Properties predicted by machine learning for real and hypothetical materials (not calculations).

With ML-r²SCAN+rVV10, we obtain for Hg2O3Zn [P21212, No. 18] (absolute temperature 300 K) a kL (no isotope scattering) of 2.6 W/m-K.
With ML-HSE06 with spin–orbit coupling, we obtain for the interface of In0.5625Al0.4375As0.875Sb0.125 with InxAl1−xP (x = 0.875) on InP(001) (remark: this method failed a lab check) a ΔEv (In0.5625Al0.4375As0.875Sb0.125 relative to In0.875Al0.125P) of 0.5 eV.
Calculations on the (100) Ba2Zn surface [C2/m, No. 12] with ML-r2SCAN yield an electron work function of 2.4 eV.
Calculations on Al2ISc6Se3 [C2/m, No. 12] with ML-r2SCAN yield a Drude plasma energy ħΩ_p of 2.6 eV.
Calculations on 1L MoSi2N4 in contact with Td-WTe2 with ML-r²SCAN+rVV10 with HSE06 band edges (remark: this method failed a lab check) yield a ΦBn of 0.9 eV.
With ML-HSE06 with spin–orbit coupling, we obtain for the interface of Si1−xGex (x = 0.125) with Si1−xGex (x = 0.84375) on Si(001) (remark: this method failed a lab check) a ΔEv (Si0.875Ge0.125 relative to Si0.15625Ge0.84375) of -0.8 eV.
Calculations on the interface of Al0.9375Ga0.0625As0.1875Sb0.8125 with InxGa1−xSb (x = 0.5625) on GaP(001) with ML-HSE06 with spin–orbit coupling (remark: this method failed a lab check) yield a ΔEv (Al0.9375Ga0.0625As0.1875Sb0.8125 relative to In0.5625Ga0.4375Sb) of -0.7 eV.
Calculations on a Ca-on-Al antisite in Al2Ca3N4 [C2/c, No. 15] with ML-r²SCAN with HSE06 band edges (remark: further charges may be stable) yield an E(−1/0) - E_VBM of 0.9 eV.
Calculations on bilayer YCl3 with ML-r²SCAN+rVV10 (remark: this method failed a lab check) yield a separation work of 0.15 J m-2.
Calculations on amorphous Sb24Te65Se11 with ML-r²SCAN with HSE06's shift (remark: a learned potential made the glass; this method failed a lab check) yield an estimated band gap energy by the Tauc method of 0.6 eV.
With ML-r2SCAN, we obtain for the (001) AlGdNi16Tm3Zn3 surface [P2/m, No. 10] an electron work function of 4.1 eV.
With ML-r²SCAN+rVV10, we obtain for BiGaO3 (010) [Pcca] deposited on BAs (110) [F-43m] (remark: this method failed a lab check) an interface separation energy of 0.3 J m-2.